Estimated by a model fitted to DFT

formula & symmetry & case & functional & result \\
\hline
4H-SiC & P63mc & Ti on Si's site next to interstitial C & surrogate HSE06 & pair binding energy (positive = bound) for neutral pair from neutral constituents 1.17 eV \\
monoclinic ZrO2 & P21/c & Al on Zr's site next to interstitial Co & ML-predicted HSE06 & pair binding energy (positive = bound) for neutral pair from neutral constituents 3.92 eV \\
ferroelectric orthorhombic HfO$_{2}$ & - & titanium substituting for hafnium next to lutetium substituting for hafnium (Ti$_{Hf}$–Lu$_{Hf}$) & ML-HSE06 & pair binding energy (positive = bound) for (Lu$_{Hf}$–Ti$_{Hf}$) (q = -3) formed from Lu$_{Hf}$ (q = -1) + Ti$_{Hf}$ (q = -2) -0.26 eV \\
α-Al2O3 & R-3c & interstitial Cl next to interstitial Fe & ML-HSE06 & pair binding energy (positive = bound) for neutral pair from neutral constituents 1.65 eV \\